These calculated values have been blurred a little, so none is exact

w-AlN, C<sub>N</sub>-Va<sub>N</sub> complex
functional: approximate HSE06
(0/−) thermodynamic transition level above the valence band edge: 4.15 eV

α-quartz SiO<sub>2</sub> in P3<sub>2</sub>21, P<sub>Si</sub>-F<sub>i</sub> complex
functional: approximate HSE06
remark: P_Si–F_i(0) is lower with its parts further apart; the host may rearrange around P_Si–F_i(-2)
(0/2−) thermodynamic transition level above the valence band edge: 6.91 eV

ferroelectric orthorhombic HfO<sub>2</sub>, La<sub>Hf</sub> center
functional: approximate HSE06
(0/−) thermodynamic transition level above the valence band edge: 0.49 eV

beta-Si3N4 in P63/m, Ti on Si's site next to interstitial H
functional: approximate HSE06
association energy (Ti<sub>Si</sub><sup>0</sup> + H<sub>i</sub><sup>-</sup> → (Ti<sub>Si</sub>–H<sub>i</sub>)<sup>-</sup>, energy cost of separating the pair): 1.25 eV

zinc-blende GaAs, Cu<sub>Ga</sub>-Se<sub>As</sub> complex
functional: approximate HSE06
association energy (Cu<sub>Ga</sub><sup>-</sup> + Se<sub>As</sub><sup>+</sup> → (Cu<sub>Ga</sub>–Se<sub>As</sub>)<sup>0</sup>, energy cost of separating the pair): 0.83 eV

4H-SiC, Al<sub>Si</sub>-B<sub>Si</sub> complex
functional: approximate HSE06
(0/−) thermodynamic transition level below the conduction band edge: 2.75 eV

rhombohedral perovskite AlLaO<sub>3</sub>, Ca<sub>La</sub>-Mg<sub>Al</sub> complex
functional: approximate HSE06
remark: the host may rearrange around Ca_La–Mg_Al(+1)
(+/0) thermodynamic transition level above the valence band edge: 0.47 eV

β-Ga2O3 in C2/m, Hf on Ga's site next to Hf on Ga's site
functional: approximate HSE06
association energy (Hf<sub>Ga</sub><sup>+</sup> + Hf<sub>Ga</sub><sup>+</sup> → (Hf<sub>Ga</sub>–Hf<sub>Ga</sub>)<sup>2+</sup>, energy cost of separating the pair): -0.14 eV

wurtzite GaN in P6<sub>3</sub>mc, Al<sub>Ga</sub>-Va<sub>Ga</sub> complex
functional: approximate HSE06
(0/−) thermodynamic transition level above the valence band edge: 1.24 eV

θ-Al<sub>2</sub>O<sub>3</sub>, F<sub>O</sub>-Va<sub>O</sub> complex
functional: approximate HSE06
association energy (neutral defects, energy cost of separating the pair): 0.78 eV

ordered Hf<sub>0.5</sub>Zr<sub>0.5</sub>O<sub>2</sub> in Pc, Y<sub>Zr</sub>-H<sub>i</sub> complex, ordered alloy phase
functional: approximate HSE06
(+/0) thermodynamic transition level above the valence band edge: 0.24 eV

cubic diamond (C), S<sub>C</sub>-C<sub>i</sub> complex
functional: approximate HSE06
remark: the host may rearrange around S_C–C_i(0)
association energy (S<sub>C</sub><sup>0</sup> + C<sub>i</sub><sup>0</sup> → (S<sub>C</sub>–C<sub>i</sub>)<sup>0</sup>, energy cost of separating the pair): 5.74 eV